Surrogate-model predictions

GdScO₃(110) [Pnma]/SiO₂(101̄0) [P3₂21] by ML-r²SCAN+rVV10 → interface separation energy 2.48 J m⁻²
Fm-3m Co2MnAl(111) on Pnnm Bi2O2S(021) by ML-r²SCAN+rVV10 (remark: this method failed a lab check: work of separation) → interface separation energy 2.11 J m⁻²
Cd₂GeAs₄(001) [Pnma]/Li₃N(101̄0) [P6/mmm] by ML-r²SCAN+rVV10 → interface separation energy 0.54 J m⁻²
Pm-3m Ni3Si(111) on Im-3m Na(100) by ML-r²SCAN+rVV10 → interface separation energy 1.41 J m⁻²
Si₃Ge(110) [P4̄m2] [diamond structure (100)]/NaHoS₂(101̄4) [R3̄m] by ML-r²SCAN+rVV10 → interface separation energy 0.95 J m⁻²
interface between Ca(111) and TaN-ended tungsten carbide-structured TaN(101̄1) by ML-r²SCAN+rVV10 (remark: this method has passed no lab check, and failed one on pairs that react) → work of interfacial separation per unit area 2.67 J m⁻²
Pmmn RuB2(100) on P-3m1 Ge2As2Te5(0001) by ML-r²SCAN+rVV10 (remark: this method failed a lab check: work of separation) → interface separation energy 1.07 J m⁻²
Pm-3m YMg(110) on Pnma SrTa2O6(100) by ML-r²SCAN+rVV10 (remark: this method failed a lab check: work of separation) → interface separation energy 1.98 J m⁻²
WC(101̄0) [P6̄m2]/BeTe(110) [F4̄3m] by ML-r²SCAN+rVV10 (remark: this method failed a lab check: work of separation) → interface separation energy 1.14 J m⁻²
TaTe₄(100) [P4/mcc]/CuInS₂(110) [I4̄2d] by ML-r²SCAN+rVV10 (remark: this method failed a lab check: work of separation) → interface separation energy 0.38 J m⁻²
CrB(010) [Cmcm]/TaO₂(110) [P4₂/mnm] by ML-r²SCAN+rVV10 → interface separation energy 3.02 J m⁻²
Ti₂InN(101̄0) [P6₃/mmc]/Mo₂C(101) [Pbcn] by ML-r²SCAN+rVV10 → interface separation energy 3.02 J m⁻²
TiTe₂(0001) [P3̄m1]/Pt(100) [Fm3̄m] by ML-r²SCAN+rVV10 → interface separation energy 1.79 J m⁻²
YB₆(110) [Pm3̄m]/Ta₅B₆(010) [Cmmm] by ML-r²SCAN+rVV10 → interface separation energy 3.89 J m⁻²
Mo(100) [Im3̄m]/CuAu(001) [P4/mmm] by ML-r²SCAN+rVV10 → interface separation energy 4.27 J m⁻²
Na(100) [Im3̄m]/MoTe₂(0001) [P6₃/mmc] by ML-r²SCAN+rVV10 (remark: this method failed a lab check: work of separation) → interface separation energy 0.56 J m⁻²
Sr(111) on Li-ended LiAlO2(101) (γ-LiAlO2 structure) by ML-r²SCAN+rVV10 (remark: this method failed a lab check: a work of adhesion's change between two substrates) → work of interfacial separation per unit area 0.57 J m⁻²
Pnma Ru2Si(001) on Pnma HfSi(110) by ML-r²SCAN+rVV10 → interface separation energy 4.51 J m⁻²
V₃B₄(110) [Immm]/HfSe₃(001) [P2₁/m] by ML-r²SCAN+rVV10 (remark: this method failed a lab check: work of separation) → interface separation energy 1.1 J m⁻²
interface between Pt(111) and WO₂(111) by ML-r²SCAN+rVV10 (remark: this method has passed no lab check, and failed one on pairs that react) → work of interfacial separation per unit area 2.26 J m⁻²
BaMg₂P₂(0001) [P3̄m1]/Zr₂N₂S(0001) [P6₃/mmc] by ML-r²SCAN+rVV10 → interface separation energy 0.86 J m⁻²
CuTe(001) [Pmmn]/CaMoO₄(101) [I4₁/a] by ML-r²SCAN+rVV10 (remark: this method failed a lab check: work of separation) → interface separation energy 0.3 J m⁻²
CuAu₃(100) [Pm3̄m]/BiVO₄(010) [C2/c] by ML-r²SCAN+rVV10 (remark: this method failed a lab check: work of separation) → interface separation energy 0.93 J m⁻²
V(100) [Im3̄m]/InP(100) [F4̄3m] by ML-r²SCAN+rVV10 (remark: this method failed a lab check: work of separation) → interface separation energy 3.63 J m⁻²